the GaN–a-Ge0.6Y0.4O1.8 interface was studied in ML-r2SCAN with hybrid band edges (remark: a learned potential made the glass; this method failed a lab check), where its conduction band offset (Ge0.6Y0.4O1.8 relative to GaN) equals 1.26 eV.
Within ML-r2SCAN+rVV10, a film of cubic ZrMo2 (100) on cubic ZnAl2O4 (110) (remark: this method failed a lab check) is found to have an ideal work of separation (W_sep) of 2.75 J/m2.
Within ML-r2SCAN+rVV10 with HSE06 band edges, Sn_i in NaLiSn2N2 (Pmc2_1, no. 26) (at the chemical potential limit most favorable to the defect) (remark: further charges may be stable) is found to have an energy of defect formation with the Fermi level at the gap centre of 4.01 eV.
Tl3Al/a-Al2O3 was studied in ML-r²SCAN (remark: a learned potential made the glass), where its unrelaxed W_sep equals 0.55 J/m2.